# Neural-network predictions for materials that may not exist

We ran ML-HSE06 on a learned potential's paths on selenium diffusing interstitially in Zn5Se4S (I-4m2) (ion charge: 2, path: the easiest) and found that its diffusion barrier is 0.4 eV. When vacancy-mediated sulfur self-diffusion in germanium monosulfide (GeS) (Pnma) (ion charge: -2, path: the easiest) is calculated with ML-r2SCAN+rVV10 on a learned potential's paths, the diffusion barrier is 0.7 eV. When vacancy-mediated nickel self-diffusion in NiNbO4 (P-1) (ion charge: 2, path: the easiest) is calculated with ML-r2SCAN on a learned potential's paths, the diffusion barrier is 1.8 eV. We ran ML-r2SCAN on a learned potential's paths on O migration by the vacancy mechanism in Bi2FeTiO6 (P21/c) (charge: -2, path: the easiest) and found that its diffusion barrier is 0.6 eV. We ran ML-r2SCAN on a learned potential's paths on Ni migration by the vacancy mechanism in LaNi5Zn7 (Imm2) (path: the easiest) and found that its diffusion barrier is 1.1 eV. When As migration by the vacancy mechanism in Bi8As9 (R-3m) (path: the easiest) is calculated with ML-r2SCAN+rVV10 on a learned potential's paths, the diffusion barrier is 1.1 eV. When vacancy-mediated praseodymium self-diffusion in Pr8YB7O24 (R3) (ion charge: 3, path: the easiest) is calculated with ML-r2SCAN on a learned potential's paths, the diffusion barrier is 2.7 eV. We ran ML-r2SCAN on a learned potential's paths on W migration by the vacancy mechanism in W2B (Pbcn) (path: the easiest) and found that its diffusion barrier is 2.8 eV. We ran ML-r2SCAN on a learned potential's paths on Ni migration by the interstitial mechanism in Ni8GeGa7 (P-1) (path: the easiest) and found that its diffusion barrier is 0.6 eV. When vacancy-mediated nickel self-diffusion in Zr3Ni8Rh (R3m) (path: the easiest) is calculated with ML-r2SCAN on a learned potential's paths, the diffusion barrier is 1.2 eV. We ran ML-r2SCAN on a learned potential's paths on vacancy-mediated oxygen self-diffusion in CH6ClNO (P2_1) (ion charge: -2, path: the easiest) and found that its diffusion barrier is 0.8 eV. We ran ML-HSE06 on a learned potential's paths on In migration by the vacancy mechanism in In3CoSb4 (P-43m) (charge: 3, path: the easiest) and found that its diffusion barrier is 1.2 eV. We ran ML-HSE06 on a learned potential's paths on Mg migration by the interstitial mechanism in MgCoGa2 (P21/c) (path: the easiest) and found that its diffusion barrier is 0.4 eV. When As migration by the interstitial mechanism in As (R-3m) (path: the easiest) is calculated with ML-r2SCAN+rVV10 on a learned potential's paths, the diffusion barrier is 0.2 eV. When vacancy-mediated zirconium self-diffusion in Zr3Mo2 (P4/mbm) (path: the easiest) is calculated with ML-r2SCAN on a learned potential's paths, the diffusion barrier is 0.6 eV. When Cs migration by the vacancy mechanism in CsAcGeS4 (P2/m) (charge: 2, path: the easiest) is calculated with ML-HSE06 on a learned potential's paths, the diffusion barrier is 0.6 eV.